Machine-learning estimates, not calculations

compound  case  method  remark  transition level ε(+4/+3) measured from the VBM [eV]
2H-aluminum nitride  Ge_Al–Mo_Al center  ML-predicted HSE  shallow levels aren't counted  0.34